# Predictions of a model fitted to DFT (not first-principles results)

ML-DFT (r2SCAN) run on triclinic Mn₂NiSb₂ in P1 finished: bulk modulus B = 73 GPa
ML-r2SCAN with HSE06 band edges run on monoclinic Li₂Sn₆O₁₃ in C2/m, O interstitial (Oᵢ), at the defect's most favorable μ limit (remark: further charges may be stable) finished: formation energy (EF = Eg/2) = 2.70 eV
ML-DFT (r2SCAN) run on Ba4Nb2WO12 in R-3m finished: electronic part of the relative permittivity at the r²SCAN level = 4.64
ML-hybrid DFT (HSE06) run on monoclinic Cu₂CdGeSe₂S₂ in C2, Sb replacing Ge (Sb_Ge) (remark: further charges may be stable) finished: (0/−1) charge transition level above the VBM = 1.18 eV
ML-DFT (r2SCAN) run on W in Pm-3n, dilute Ga solute finished: ΔH_sol (elemental solute reference) = 0.50 eV
ML-r2SCAN+rVV10 run on non-crystalline Hf₀.₇₇Si₀.₂₃OxNy (N/(N+O) = 0.13) (remark: a learned potential made the glass) finished: density ρ = 8.03 g cm⁻³
ML-r2SCAN+U run on Cu3B7O12 in F-43c finished: bulk modulus B = 177 GPa
ML-DFT (r2SCAN) run on hemusite (Cu₆SnMoS₈), copper–tin anti-site defect pair, charge: 0 finished: antisite pair formation energy (nearby sites) = 2.14 eV
ML-r2SCAN+D4 run on monoclinic Y₄AuC₂S in C2/m finished: formation enthalpy = -1.03 eV per atom
ML-r2SCAN+rVV10 run on PbI₂ monolayer supported on Au(110) finished: work per unit area to rigidly separate the interface = 0.48 J/m^2
ML-r2SCAN+rVV10 run on triclinic C₁₈H₁₈N₄O₁₀S₂ in P1̄ finished: electron band mass = 6.3 m_0
ML-RPBE run on monoclinic Cd₄Sb₃As in Pc, (100) facet finished: adsorption energy of atomic chlorine at the GGA-RPBE level = -0.35 eV
ML-DFT (r2SCAN) run on MgReS4 in Pbcn finished: effective mass of a hole (m*h) = 1.97 m_0
ML-r2SCAN with HSE06 band edges run on triclinic AgZn₃ScS₅ in P1, Ag on the Zn site (Ag_Zn) (remark: further charges may be stable) finished: (0/−1) charge transition level above the VBM = 0.63 eV
ML-r2SCAN, quasi-harmonic to first order run on tetragonal LaZr₂VO₈ in I4̄2m finished: average linear CTE at room temperature (r2SCAN) = 7.2 10⁻⁶/K
ML-DFT (r2SCAN) run on orthorhombic HfGe in Pnma, hafnium–germanium anti-site defect pair, charge: 0 finished: antisite pair formation energy (nearby sites) = 4.79 eV
ML-DFT (r2SCAN) run on triclinic BiLa₃Ba₄O₁₀ in P1 finished: bulk modulus B = 80 GPa
ML-r2SCAN+rVV10 with HSE06 band edges run on NaErS₂(101̄4) covered by CaPdF₆(112̄0), fit 3 (remark: 4f levels left out) finished: VBO (film relative to the substrate) = -3.24 eV
ML-DFT (r2SCAN) run on Rh(Sr) alloy at 600 K finished: ΔG_seg at grain boundaries = -1.84 eV
ML-DFT (r2SCAN) run on Na3Mg2H7 in I4/mmm finished: effective mass of a hole (m*h) = 1.22 m_0
ML-r2SCAN+rVV10 run on amorphous Al52W48 oxide (remark: a learned potential made the glass) finished: energy of formation = -2.62 eV per atom
ML-DFT (r2SCAN) run on PdIrBr6 in P-31c finished: formation enthalpy = -0.35 eV per atom
ML-r2SCAN+rVV10 run on monoclinic CrAsSe in P2₁, neutral Se monovacancy (V_Se), Se-rich regime finished: formation energy E_f = 2.93 eV
ML-r2SCAN+rVV10 with HSE06 band edges run on ZrSe₃ monolayer supported on RhTe₂ (remark: this method failed a lab check) finished: electron barrier height = 0.54 eV